1. H2Te3 in C2/c: ML-r²SCAN and r²SCAN+rVV10 R (below Eg) 0.316